These calculated values have been blurred a little, so none is exact

compound	symmetry	system	method	remark	result
4H-SiC	P63mc	nearest-neighbor pair of a carbon vacancy and silicon in place of one carbon atom	approximate HSE06	Si_C–v_C(-2) can rearrange into a lower defect; Si_C–v_C can rearrange into a lower defect	-1/-2 thermodynamic level (from VBM) 3.25 eV
monoclinic ZrO2	P21/c	Si_Zr-F_i pair	approximate HSE06	Si_Zr–F_i(+1) can rearrange into a lower defect; the host may rearrange around Si_Zr–F_i(0); Si_Zr–F_i can rearrange into a lower defect; the host may rearrange around Si_Zr–F_i(+1)	transition level above valence band (+1/0) 0.35 eV
alpha-Al2O3	R-3c	C on O's site next to Ga on Al's site	approximate HSE06	C_O–Ga_Al(+4) may not be converged; C_O(+4) may not be converged	energy gain upon C_O(+4) + Ga_Al(0) → C_O–Ga_Al(+4) 0.03 eV
wurtzite AlN	-	complex of Hf replacing an Al atom and a H_i interstitial	approximate HSE06	at or just beyond a band edge in HSE06	-1/-2 level relative to the VBM 6.14 eV
monoclinic HfO2	-	C on O's site next to interstitial F	approximate HSE06	C_O–F_i(+5) can rearrange into a lower defect; C_O–F_i(+5) may not be converged; C_O–F_i(+4) can rearrange into a lower defect; C_O–F_i can rearrange into a lower defect	ε(+5/+4) referenced to the valence band edge 1.5 eV
zinc-blende GaAs	-	1NN complex of the Sn-on-Ga substitution with the Se-on-As substitution	approximate HSE06	-	location of ε(+2/0) above the valence band edge 1.13 eV
hexagonal GaN	-	first-neighbour pair formed by the Si-on-Ga substitution and Ca on the Ga sublattice	approximate HSE06	-	+1/0 level relative to the VBM -0.39 eV
GaSb	F-43m	Ge on the Ga site paired with a Ga vacancy in charge state -2, zinc-blende	approximate r2SCAN	-	migration energy (in all three dimensions) 1.93 eV
HfZrO4	Pc	N on O's site next to N on O's site, an ordered alloy	approximate HSE06	-	binding energy for N_O(-1) + N_O(-1) → N_O–N_O(-2) -0.44 eV
wurtzite ZnO	-	vacancy left by a missing Zn atom and the F-on-O substitution side by side	approximate HSE06	-	fixed-charge binding energy for F_O(+1) + v_Zn(0) → F_O–v_Zn(+1) 0.64 eV
α-quartz SiO2	-	single Li interstitial adjacent to C at a site normally held by O	approximate HSE06	the host may rearrange around C_O–Li_i(+3); C_O–Li_i(+3) may not be converged	complex binding energy for total charge +3 -1.46 eV
diamond cubic Si	Fd-3m	Au on Si's site next to S on Si's site	approximate HSE06	-	fixed-charge binding energy for Au_Si(-1) + S_Si(+1) → Au_Si–S_Si(0) 2.05 eV
bixbyite In2O3	Ia-3	S on O's site	approximate HSE06	the host may rearrange around S_O(+6); S_O(+6) may not be converged; the host may rearrange around S_O(+4); S_O(+4) may not be converged	transition level for +6/+4 relative to the VBM -0.19 eV
alpha-quartz GeO2	-	Mg_Ge substitution	approximate HSE06	the host may rearrange around Mg_Ge(+1); the host may rearrange around Mg_Ge(+2)	+2/+1 charge-state transition energy above the VBM 0.92 eV
diamond	-	aluminum replacing a carbon atom beside an Al_C substitution	approximate HSE06	-	depth of the -1/-2 level below the CBM 1.15 eV